# Learned estimates of DFT results for possibly hypothetical materials (not simulated directly)

With ML-r²SCAN, we obtain for YbB12 [P3] a bare plasma frequency ωpl of 1.65 eV.
With ML-r²SCAN, we obtain for GaSbO4 [P-421m] a conduction-band effective mass of 0.253 m₀.
Calculations on LaGaSe3 [Pna21] with ML-r²SCAN (remark: without LO-TO splitting) yield a highest-frequency Γ mode without LO–TO splitting of 270 cm^-1.
Calculations on the (112) face of KGaH4 [Pnma] with ML-r²SCAN yield a surface energy of 0.16 J/m2.
Calculations on SrCaPtAu [Amm2] with ML-r²SCAN yield an estimated VBM–CBM gap of 0.00 eV.
Calculations on the junction between β-(Al0.75Ga0.25)2O3 and β-(Al0.625Ga0.375)2O3 on a (010) β-Al0.25Ga1.75O3 substrate with an ML model of a dielectric-dependent hybrid + SOC (remark: this method failed a lab check) yield a barrier height for electrons going from the first layer to the second layer of -0.18 eV.
Calculations on osmium(0001) on top of lithium chloride (001) with ML-r²SCAN+rVV10 with HSE06 band edges yield an electron Schottky barrier of 4.29 eV.
With an ML model of a dielectric-dependent hybrid + SOC, we obtain for the junction between β-(In0.25Ga0.75)2O3 and β-(Al0.25Ga0.75)2O3 on a (−201) β-Al0.75Ga1.25O3 substrate (remark: this method failed a lab check) a barrier height for holes going from the first layer to the second layer of 0.40 eV.
Calculations on ScPd3 on top of Ga2AsP(001) with ML-r²SCAN yield an interface energy E_int of 0.38 J/m2.
Calculations on F at the O position in αII-VO(PO4) (in the growth environment that most promotes this defect) with ML-r²SCAN+rVV10 with HSE06 band edges (remark: further charges may be stable) yield a formation energy (EF = Eg/2) of -0.25 eV.
Calculations on an isolated Ti solute atom in C [P63/mmc] with ML-r²SCAN+rVV10 yield an E_sol relative to the pure solute element of 4.46 eV.
With ML-r²SCANh, we obtain for CaC2O5 [P-1] (remark: without LO-TO splitting) a highest-frequency Γ mode without LO–TO splitting of 1723 cm^-1.
Calculations on Ca2N on 6H-SiC(0001) with ML-r²SCAN with HSE06 band edges (remark: this method failed a lab check) yield an electron Schottky barrier of 1.08 eV.
Calculations on LiBeSb [F-43m] with ML-r²SCAN yield an estimated VBM–CBM gap of 1.07 eV.
Calculations on Cu2OGeSeS3 [Cm] with ML-GW (G₀W₀@r²SCAN) yield an estimated VBM–CBM gap of 1.04 eV.
Calculations on the junction between In0.25Ga0.75As0.1875Sb0.8125 and Al0.875Ga0.125As0.3125Sb0.6875 on a (001) Al0.625Ga0.375As0.1875Sb0.8125 substrate with ML-HSE06 + SOC (remark: this method failed a lab check) yield a barrier height for holes going from the first layer to the second layer of 0.52 eV.